Predictions of a model fitted to DFT for real and hypothetical materials (not first-principles results):

formula  space group  system  method  result
orthorhombic C3CdNi3P2Si3  Amm2, #38  -  ML-r²SCAN  rms Fermi velocity 4.5 ×10⁵ m/s
tetragonal Co2LaW  I4/mmm, #139  -  ML-r²SCAN  cohesive energy with spin-orbit coupling 5.0 eV/atom
hexagonal Be4InC2HS  P63mc, #186  -  ML-r²SCAN  density 3.7 g/cm³
tetragonal Au5Ca2Ge3Ni4Si2  P4/mmm, #123  -  ML-r²SCAN  interband ε2 (3 eV) 10
orthorhombic BeCrO4  Cmcm, #63  at 300 K  ML-r²SCAN  four phonon percent of heat carrying phonons scattering 8
rhombohedral ClNZr  R-3m, #166  -  ML-r2SCAN+rVV10 shifted to the HSE06 gap  refractive index at 589 nm (along c) 2.3
Co3GaSn2  P4/mmm  (110) surface  ML-r²SCAN  tensile surface stress averaged over directions 3.1 N/m
orthorhombic AlInO4Zn  Imma, #74  at 300 K  ML-r2SCAN+U  median free path (heat carriers) 119 nm
RbHf3Ga3AsF25  C2/c  -  ML-r²SCAN  refractive index 1.47
trigonal H3IRa2  P-3m1, #164  -  ML-r²SCAN  electron Frohlich coupling 1.7
cubic AgAsSc  P213, #198  -  ML-r²SCAN  interband ε2 (1.5 eV) 14
Ag5CuSb2  P-6m2  -  ML-r²SCAN  reflectance (550 nm) 62 %